These calculated values have been blurred a little, so none is exact

rutile GeO2, substitutional Si on the Ge site and Sb on the Ge sublattice on neighbouring sites by approximate HSE06 → binding energy (positive if they attract) (Fermi level at mid-gap) 0.08 eV
diamond cubic Si (Fd-3m), 1NN complex of the C_Si substitutional defect with In on the Si sublattice by approximate HSE06 → binding energy (positive if they attract) (C_Si(0) + In_Si(-1) → C_Si–In_Si(-1)) 0.8 eV
HfO2 (Pca21), Si-on-Hf substitution next to a single Si atom replacing Hf by approximate HSE06 (remark: the host may rearrange around Si_Hf–Si_Hf(+2)) → charge-conserving binding energy for Si_Hf(+1) + Si_Hf(+1) → Si_Hf–Si_Hf(+2) 0.28 eV
4H-SiC, complex of Al at a Si site and Sc on the Si site by approximate HSE06 → neutral binding energy 0.45 eV
HfZrO4 (Pc), empty Hf lattice site and a single O vacancy on neighbouring sites, an ordered alloy by approximate HSE06 (remark: the host may rearrange around v_Hf–v_O(+2); a lower state of v_Hf–v_O(+2) may be missing; v_Hf(0) can rearrange into a lower defect; the host may rearrange around v_Hf(0); v_Hf can rearrange into a lower defect) → binding energy for v_Hf(0) + v_O(+2) → v_Hf–v_O(+2) 1.77 eV
2H-WSe2, single H interstitial adjacent to Ta on the W sublattice by approximate HSE06 → complex binding energy with E_F at the valence band's top 0.74 eV
wurtzite GaN (P63mc), As_N-Ca_Ga pair by approximate HSE06 (remark: As_N–Ca_Ga can rearrange into a lower defect) → energy lowering upon pairing, As_N(0) + Ca_Ga(0) → As_N–Ca_Ga(0) 0.03 eV
zinc-blende GaAs, C in place of one As atom beside a Be atom occupying a Ga site by approximate HSE06 → binding energy of the neutral pair -0.41 eV